Estimates for ideal, clean interfaces

* Fm-3m Al(111) on P-4m2 InGaP2(112) [zincblende (110)]: ML-estimated r²SCAN+rVV10 (remark: this method failed a lab check: work of separation) work of separation 1 J/m²
* SrZrO3(100) (Pm-3m) on a Ba2BiSbO6(01-12) (R-3) substrate: ML-estimated r²SCAN+rVV10 work of separation 1.5 J/m²
* Ti9Se2(100) (Pbam) on a NbN(100) (Fm-3m) substrate: ML-estimated r²SCAN+rVV10 work of separation 3.8 J/m²
* LuS(100) (Fm-3m) on a KMgF3(110) (Pm-3m) substrate: ML-estimated r²SCAN+rVV10 (remark: this method failed a lab check: work of separation) work of separation 1.1 J/m²
* Pt2B(10-10) (P63/mmc) on a ZnAl2O4(111) (Fd-3m) substrate: ML-estimated r²SCAN+rVV10 (remark: this method failed a lab check: work of separation) work of separation 3.2 J/m²
* HoTl(110) (Pm-3m) on a Co2MnGa(100) (Fm-3m) substrate: ML-estimated r²SCAN+rVV10 work of separation 3.2 J/m²
* AuSn(0001) (P63/mmc) on a CoSn(10-10) (P6/mmm) substrate: ML-estimated r²SCAN+rVV10 work of separation 2.5 J/m²
* FePt(001) (P4/mmm) on a HfSi2(021) (Cmcm) substrate: ML-estimated r²SCAN+rVV10 work of separation 4.3 J/m²
* Cu2SnTe3(010) (Imm2) on a ZnSnSb2(110) (I-42d) substrate: ML-estimated r²SCAN+rVV10 (remark: this method failed a lab check: work of separation) work of separation 1 J/m²
* NbSe2(0001) (P63/mmc) on a PdCoO2(01-12) (R-3m) substrate: ML-estimated r²SCAN+rVV10 work of separation 0.9 J/m²
* Co2FeAl(100) (Fm-3m) on a Ta5B6(010) (Cmmm) substrate: ML-estimated r²SCAN+rVV10 work of separation 5.4 J/m²
* ScAl3(100) (Pm-3m) on a TiGe2(111) (Fddd) substrate: ML-estimated r²SCAN+rVV10 work of separation 2.1 J/m²
* Nb2AlC(0001) (P63/mmc) on an Y4C5(100) (Pbam) substrate: ML-estimated r²SCAN+rVV10 work of separation 2.3 J/m²
* Cu(111) (Fm-3m) on a Zr5Te4(100) (I4/m) substrate: ML-estimated r²SCAN+rVV10 work of separation 1.1 J/m²
* Mo3B2(201) (P4/mbm) on a PtGe2(110) (Pnnm) substrate: ML-estimated r²SCAN+rVV10 work of separation 2.8 J/m²
* Pt(100) (Fm-3m) on a Ca2AsI(10-14) (R-3m) substrate: ML-estimated r²SCAN+rVV10 (remark: this method failed a lab check: work of separation) work of separation 2.2 J/m²
* PbTe(100) (Fm-3m) on a BiOBr(001) (P4/nmm) substrate: ML-estimated r²SCAN+rVV10 work of separation 0.3 J/m²
* C2/m Ni3Sn4(100) on Fd-3m ZrW2(100): ML-estimated r²SCAN+rVV10 work of separation 4.3 J/m²
* SrCN2(01-12) (R-3m) on an AlAs(100) (F-43m) substrate: ML-estimated r²SCAN+rVV10 work of separation 1.1 J/m²
* Fe3Al2Si4(021) (Cmcm) on a Mn2Au(001) (I4/mmm) substrate: ML-estimated r²SCAN+rVV10 work of separation 3.5 J/m²
* Li(110) (Im-3m) on a FeSi(110) (P213) substrate: ML-estimated r²SCAN+rVV10 (remark: this method failed a lab check: work of separation) work of separation 2.4 J/m²
* ZnSe(110) (F-43m) on a CuAlS2(101) (I-42d) substrate: ML-estimated r²SCAN+rVV10 work of separation 0.7 J/m²
* YPt3(100) (Pm-3m) on a GaSb(100) (F-43m) substrate: ML-estimated r²SCAN+rVV10 (remark: this method failed a lab check: work of separation) work of separation 2.9 J/m²
* Cu(111) (Fm-3m) on an Y5Ge3(0001) (P63/mcm) substrate: ML-estimated r²SCAN+rVV10 work of separation 2.3 J/m²
* MnAs(10-10) (P63/mmc) on a ZnS(100) (F-43m) substrate: ML-estimated r²SCAN+rVV10 (remark: this method failed a lab check: work of separation) work of separation 0.8 J/m²
* Fm-3m Pt(100) on P4/mmm FeNi(100): ML-estimated r²SCAN+rVV10 work of separation 5.3 J/m²
* Fm-3m NiSi2(110) on F-43m YNiSb(110): ML-estimated r²SCAN+rVV10 (remark: this method failed a lab check: work of separation) work of separation 2.2 J/m²
* Fm-3m Rb2SnCl6(111) on P-3m1 Pd3P2S8(0001): ML-estimated r²SCAN+rVV10 work of separation 0.1 J/m²
* PtCoO2(11-20) (R-3m) on an YSi2(001) (I41/amd) substrate: ML-estimated r²SCAN+rVV10 work of separation 3 J/m²
* Fe3Al2Si4(010) (Cmcm) on a Ge(110) (Fd-3m) substrate: ML-estimated r²SCAN+rVV10 (remark: this method failed a lab check: work of separation) work of separation 2.6 J/m²
* CaPtF6(01-12) (R-3) on a GeO2(10-10) (P3121) substrate: ML-estimated r²SCAN+rVV10 work of separation 1.6 J/m²
* HfB2(10-11) (P6/mmm) on a Sn(101) (I41/amd) substrate: ML-estimated r²SCAN+rVV10 work of separation 2 J/m²